Machine-learning estimates, not calculations

surrogate r2SCAN+rVV10 run on film of cubic VTc(110) on tetragonal Nb4N5(100) finished: interface separation energy = 3.29 J/m2
surrogate r2SCAN+rVV10 run on P63/mmc Ti2AlN(10-10) on C2/m NbAs2(10-1) finished: interface separation energy = 1.55 J/m2
surrogate r2SCAN+rVV10 run on film of orthorhombic WP2(010) on tetragonal YSi2(103) finished: interface separation energy = 1.52 J/m2
surrogate r2SCAN+rVV10 run on Li(110)–N-terminated Ti3AlN(111) interface (remark: this method has passed no lab check, and failed one on pairs that react) finished: work of interfacial separation per unit area = 2.08 J/m2
surrogate r2SCAN+rVV10 run on film of cubic Cu(110) on cubic ScAuSn(110) (remark: this method failed a lab check: work of separation) finished: interface separation energy = 2.8 J/m2
surrogate r2SCAN+rVV10 run on film of monoclinic Zn2V2O7(021) on monoclinic PaOBr3(10-1) finished: interface separation energy = 0.24 J/m2
surrogate r2SCAN+rVV10 run on film of orthorhombic Nb5B6(010) on hexagonal Zn(0001) finished: interface separation energy = 3.33 J/m2
surrogate r2SCAN+rVV10 run on Os(0001)–BaO(001) interface (remark: this method failed a lab check: a work of adhesion's change between two substrates) finished: work of interfacial separation per unit area = 0.86 J/m2
surrogate r2SCAN+rVV10 run on film of cubic TiW(111) [bcc (111)] on cubic Pb(111) finished: interface separation energy = 2.43 J/m2
surrogate r2SCAN+rVV10 run on film of cubic NdMg2(111) on cubic Mo(111) finished: interface separation energy = 3.3 J/m2
surrogate r2SCAN+rVV10 run on film of cubic GaP(110) on HfO2(010) [Pbca] finished: interface separation energy = 1.43 J/m2
surrogate r2SCAN+rVV10 run on film of cubic Al(111) on cubic Nb3Te(111) finished: interface separation energy = 3.27 J/m2
surrogate r2SCAN+rVV10 run on film of orthorhombic CuSe2(010) on tetragonal Nb5Te4(110) finished: interface separation energy = 0.67 J/m2
surrogate r2SCAN+rVV10 run on film of cubic Au(110) on cubic TmIn3(110) finished: interface separation energy = 2.62 J/m2
surrogate r2SCAN+rVV10 run on film of tetragonal Ir3Si(101) on hexagonal AlN(11-20) (remark: this method failed a lab check: work of separation) finished: interface separation energy = 2.93 J/m2
surrogate r2SCAN+rVV10 run on film of cubic C(100) on orthorhombic K2Se3(010) finished: interface separation energy = 2.6 J/m2
surrogate r2SCAN+rVV10 run on film of tetragonal Hf3Ge(100) on orthorhombic Pd7Se4(100) finished: interface separation energy = 4.3 J/m2
surrogate r2SCAN+rVV10 run on film of orthorhombic TaNi3(001) on rhombohedral Pt2Te3(0001) finished: interface separation energy = 1.81 J/m2
surrogate r2SCAN+rVV10 run on film of orthorhombic FeP2(101) on trigonal SrMg2Sb2(0001) finished: interface separation energy = 1.24 J/m2
surrogate r2SCAN+rVV10 run on film of TiSi2(021) [Cmcm] on hexagonal YB2(10-11) finished: interface separation energy = 2.42 J/m2
surrogate r2SCAN+rVV10 run on film of trigonal Ho2O2Se(0001) on orthorhombic SrIn2O4(101) finished: interface separation energy = 1.07 J/m2
surrogate r2SCAN+rVV10 run on film of tetragonal TaMoN(001) on hexagonal C(0001) finished: interface separation energy = 0.6 J/m2
surrogate r2SCAN+rVV10 run on film of cubic ZrN(100) on hexagonal MnSb(10-10) finished: interface separation energy = 1.05 J/m2
surrogate r2SCAN+rVV10 run on P-3m1 Ta2C(0001) on I4/mmm MoSi2(101) finished: interface separation energy = 4.72 J/m2